At the ML-HSE06 on a learned potential's paths level, Cu vacancy diffusion in stannite copper zinc silicon selenide (ion charge: 1, path: the easiest) shows an E_mig of 0.86 eV. At the ML-r2SCAN on a learned potential's paths level, Ni vacancy diffusion in PdNiCa₂O₆ (No. 12) (ion charge: 2, path: the easiest) shows an E_mig of 2.35 eV. At the ML-r2SCAN+U on a learned potential's paths level, Mo migration by the vacancy mechanism in LiMoO2 (P21/m) (charge: 2, path: the easiest) shows an E_mig of 1.64 eV. According to ML-r2SCAN on a learned potential's paths, Na vacancy diffusion in InNa₄SbO₆ (No. 5) (ion charge: 3, path: the easiest) has an E_mig of 0.51 eV. At the ML-HSE06 on a learned potential's paths level, migration of the O interstitial in Ni₃Mg₂O₅ (No. 71) (ion charge: 1, path: the easiest) shows an E_mig of 0.86 eV. According to ML-r2SCAN on a learned potential's paths, migration of the Rh interstitial in AgPtRh (No. 129) (path: the easiest) has an E_mig of 0.59 eV. According to ML-HSE06 on a learned potential's paths, Ni vacancy diffusion in Ca₂NiTeO₆ (No. 15) (ion charge: 2, path: the easiest) has an E_mig of 2.01 eV. According to ML-r2SCAN on a learned potential's paths, migration of the Fe interstitial in iron monoxide (No. 186) (ion charge: 2, path: the easiest) has an E_mig of 0.76 eV. At the ML-HSE06 on a learned potential's paths level, Zn migration by the interstitial mechanism in HgZn2O3 (R-3m) (charge: 2, path: the easiest) shows an E_mig of 0.53 eV. At the ML-r2SCAN+rVV10 on a learned potential's paths level, Ti migration by the vacancy mechanism in TiNiSn (F-43m) (charge: 1, path: the easiest) shows an E_mig of 2.07 eV. According to ML-r2SCAN on a learned potential's paths, Ca vacancy diffusion in C12A7:e- (No. 220) (path: the easiest) has an E_mig of 1.66 eV. According to ML-r2SCAN on a learned potential's paths, migration of the Mg interstitial in magnesium metavanadate (No. 12) (ion charge: 2, path: the easiest) has an E_mig of 0.57 eV. According to ML-r2SCAN on a learned potential's paths, Th migration by the vacancy mechanism in ThOsH6 (R-3m) (path: the easiest) has an E_mig of 3.00 eV. According to ML-HSE06 on a learned potential's paths, Te vacancy diffusion in cobalt monotelluride (No. 225) (ion charge: -2, path: the easiest) has an E_mig of 1.44 eV. According to ML-r2SCAN on a learned potential's paths, migration of the S interstitial in Nb₃S₄ (No. 176) (path: the easiest) has an E_mig of 0.66 eV. At the ML-HSE06 on a learned potential's paths level, Sr migration by the vacancy mechanism in Sr2Ta2O7 (Cmc21) (charge: 2, path: the easiest) shows an E_mig of 2.50 eV.